* crystalline Lu3NbN4/a-HfO2 stack: ML-DFT-r2SCAN (remark: a learned potential made the glass; this method failed a lab check) WF_eff 3.48 eV
* SrSi2 (I41/amd): ML-DFT-r2SCAN estimated bandgap energy 0.00 eV
* (10-11) hexagonal TiO surface (P-62m, No. 189): ML-DFT-r2SCAN surface energy per unit area 1.75 J/m²
* KAl3As2Se2 (P-4m2), K on Al's site, in the growth that favours it most: ML-r2SCAN with HSE06 band edges (remark: further charges may be stable) defect formation energy at mid-gap 2.65 eV
* tetragonal SnBeP2 (P-4m2, No. 115): ML-DFT-r2SCAN effective mass of a hole (m*h) 0.36 m_0
* Rh3Te2/silicon(111) contact, with Se segregated at the interface: ML-DFT-r2SCAN areal energy density of the interface -0.81 J/m²
* (001) orthorhombic CaBa2S3 surface (Immm, No. 71), from the bulk band edges: ML-DFT-r2SCAN ionization potential (IP) 4.41 eV
* amorphous Ag11Ge15Si5S69: ML-DFT-r2SCAN (remark: a learned potential made the glass) static k value 8.7